At the ML-r2SCAN+rVV10 level, a tetragonal NbPd$_3$(001)/tetragonal niobium phosphide (001) stack (remark: this method failed a lab check) shows an interface separation energy of 4.74 J/m2.
At the ML-r2SCAN+rVV10 level, P-4m2 InGaAs2(001) [zincblende (100)] on R-3m NaN3(01-12) (remark: this method failed a lab check) shows an interface separation energy of 0.35 J/m2.
At the ML-r2SCAN+rVV10 level, I4/m Hf5Te4(110) on I-42m Cu2ZnGeS4(110) (remark: this method failed a lab check) shows an interface separation energy of 0.93 J/m2.
According to ML-r2SCAN+rVV10, a cubic scandium trialuminide (111)/cubic KHgF$_3$(110) stack (remark: this method failed a lab check) has an interface separation energy of 2.76 J/m2.